ML-DFT (r2SCAN) gives TlBeF₃ in #19 an electronic part of the relative permittivity (εel) of 2.7.

ML-hybrid DFT (HSE06) gives Ba₃SrZr₄O₁₂ in #137 an electronic part of the relative permittivity (εel) of 4.2.

ML-DFT (r2SCAN) predicts that Y₉Ga₄As₃Se₁₅ in #15 has an electronic part of the relative permittivity (εel) of 8.

ML-r²SCAN and HSE06 predicts that Sc₆IrO₁₂ in #148 has an electronic part of the relative permittivity (εel) of 5.2.

ML-hybrid DFT (HSE06) predicts that InGaBr₃ in #7 has an electronic part of the relative permittivity (εel) of 4.3.

ML-DFT (r2SCAN) gives La₃BiO₄Cl₄ in #38 an electronic part of the relative permittivity (εel) of 4.4.

ML-HSE06, on the structure from r²SCAN+U gives CoSc₂O₄ in #227 an electronic part of the relative permittivity (εel) of 4.0.

ML-DFT (r2SCAN) predicts that Mg₂InAsN₄ in #31 has an electronic part of the relative permittivity (εel) of 4.9.

ML-r²SCANh predicts that InReO₅ in #122 has an electronic part of the relative permittivity (εel) of 3.0.

ML-hybrid DFT (HSE06) gives VFe4AlSi2 in R-3m an electronic part of the relative permittivity (εel) of 23.

ML-hybrid DFT (HSE06) gives cadmium indium selenide in #82 an electronic part of the relative permittivity (εel) of 6.4.

ML-r²SCAN+U and HSE06 predicts that CsCuFeF₆ in #1 has an electronic part of the relative permittivity (εel) of 2.3.

ML-hybrid DFT (HSE06) predicts that Na₄CaMnC₂O₈ in #5 has an electronic part of the relative permittivity (εel) of 2.6.

ML-r²SCAN+U and HSE06 predicts that Li₈Ti₅FeMo₂O₁₇ in #4 has an electronic part of the relative permittivity (εel) of 5.0.

ML-DFT (r2SCAN) gives PdZrO₃ in #99 an electronic part of the relative permittivity (εel) of 7.2.

ML-DFT (r2SCAN) predicts that K₃LiMo₂O₈ in #164 has an electronic part of the relative permittivity (εel) of 2.8.